- NaZnN (F-43m, cubic), (110) facet, from the bulk band edges: ML-DFT-r2SCAN ionization potential 3.00 eV
- BaBPS4 (Pnma), (021) surface, from the bulk band edges: ML-DFT-HSE06 ionization potential 6.20 eV
- NaCaYMoO$_{6}$ (Pm, monoclinic), (11-1) facet, from the bulk band edges: ML-DFT-HSE06 ionization potential 7.02 eV
- Sc3GaS6 (Cmc21), (010) surface, from the bulk band edges: ML-DFT-r2SCAN ionization potential 6.96 eV